Values estimated by a neural network for materials that may not exist

Compound & Space group & Theory & Static dielectric constant \\
\hline
Cl2 F12 Pb7 & C2 & ML-r²SCAN & 33.9 \\